Estimated by a model fitted to DFT

Q: What does estimated r2SCAN+rVV10 give for a CaCrO4(101) (I41/amd)/P2O5(100) (Pnma) junction?
A: The work of separation is 0.34 J/m².

Q: What does estimated r2SCAN+rVV10 give for a LaGa2(0001) (P6/mmm)/LaN(100) (Fm-3m) junction (remark: this method failed a lab check: work of separation)?
A: The work of separation is 1.58 J/m².

Task: estimate the estimated r2SCAN+rVV10 result for a PtAl(110) (P213)/TeO2(110) (P41212) junction (remark: this method failed a lab check: work of separation).
Answer: work of separation 1.48 J/m²

Q: What does estimated r2SCAN+rVV10 give for Pm-3m TiIr3(100) on P63/mmc RhTe(10-10)?
A: The work of separation is 3.21 J/m².